Machine-learning estimates for known or invented materials (not calculations):

P6/mmm YCo5(10-10) on Pm-3m BaMoO3(100) / ML-r2SCAN+rVV10 (remark: this method failed a lab check) / work of separation: 2.84 J/m²